Output of a DFT surrogate for real and hypothetical materials (not first-principles results).

When Mn2CrSi2O9 [R32] is calculated with ML-r²SCAN+U, the shear modulus is 71 GPa.

When the Li3InSb2(103) surface [P42/nmc] is calculated with ML-r²SCAN, the ionization energy is 4.02 eV.

We ran ML-HSE on As incorporated on the Sn sublattice in Ga4SnO7 [Pmn21] (remark: further charges may be stable) and found that its transition level above valence band (0/-1) is 3.14 eV.

We ran ML-r²SCAN on FeCo4Ga [I4/m] and found that its plasma frequency is 6.05 eV.

When Ge(100) covered by MgBr2(0001) is calculated with ML-r²SCAN+rVV10 with HSE06 band edges, the valence offset (film less substrate) is -3.59 eV.

When a-W0.61Te0.39O2.61 is calculated with ML-r²SCAN+rVV10 (remark: a learned potential made the glass), the density is 5.93 g/cm³.

When the interface between Re3Zr and a-SiO2 is calculated with ML-r²SCAN (remark: a learned potential made the glass), the unrelaxed work of separation is 2.23 J/m².

When Pd2Au3Zn [P-1] is calculated with ML-r²SCAN, the plasma frequency is 6.15 eV.

We ran ML-r²SCAN on Au2AgMg [Amm2] and found that its formation energy is -0.33 eV per atom.

We ran ML-GGA-PBEsol on La2Ir2Zn [Immm] and found that its bulk modulus is 110 GPa.

When Sn and La on each other's sites in La6Sn4O17 [P2/c] (charge: 0) is calculated with ML-r²SCAN, the energy to exchange two nearby atoms is 2.18 eV.

When Ag at infinite dilution in Hf [P63/mmc] is calculated with ML-r²SCAN, the heat of solution from its element is 0.45 eV.

When ScPt2Ag3 [P6/mmm] is calculated with ML-r²SCAN, the formation energy is -0.34 eV per atom.

When Zn(0001)/Pb-terminated tetragonal perovskite-structured PbTiO3(100) is calculated with ML-r²SCAN+rVV10 with HSE06 band edges, the electron barrier is 1.26 eV.

When the SiGe (31.25% Ge)–Si0.15625Ge0.78125Sn0.0625 heterointerface, (001) orientation, at the in-plane lattice constant of Si is calculated with ML-HSE06 + spin-orbit coupling (remark: this method failed a lab check), the electron barrier from the first layer into the second is 0.16 eV.

When the β-Al0.25In0.5Ga1.25O3–β-Al0.75In0.25GaO3 heterointerface, (−201) orientation, at the in-plane lattice constant of β-Ga2O3 is calculated with an ML model of a dielectric-dependent hybrid + spin-orbit coupling (remark: this method failed a lab check), the electron barrier from the first layer into the second is 0.56 eV.

When β-AlIn0.25Ga0.75O3/β-Al0.5In1.5O3 on β-Ga2O3(001) is calculated with an ML model of a dielectric-dependent hybrid + spin-orbit coupling (remark: this method failed a lab check), the hole barrier from the first layer into the second is -0.59 eV.

We ran ML-r²SCAN on Li2Mo3S4 [P1] and found that its static dielectric constant is 16.0.

We ran ML-HSE on Al incorporated on the Zn sublattice in ZnGeN2 [Pna21] (remark: further charges may be stable) and found that its transition level above valence band (+1/0) is 3.27 eV.

When Mn3CuN [Pm-3m] is calculated with ML-r²SCAN, the plasma frequency is 2.99 eV.

We ran ML-r²SCAN on the Au host with Zn solute at T = 800 K and found that its free energy of segregation to grain boundaries is -0.19 eV.

We ran ML-GGA-PBEsol on the Nb10Zn14AlSn7H2(100) surface [Cmmm] and found that its surface energy is 1.46 J/m².

We ran ML-r²SCAN on Ni4B3 deposited on diamond(110) and found that its interface energy is 3.99 J/m².

When the Pt host with Pb solute at T = 450 K is calculated with ML-r²SCAN, the free energy of segregation to grain boundaries is -0.61 eV.